Compound, Symmetry, Theory, Formation energy [eV per atom]
monoclinic Li2VC2, "C2/m, monoclinic", ML-r2SCAN, -0.11
cubic Gd4S3, "I-43d, cubic", ML-r2SCAN+rVV10, -1.88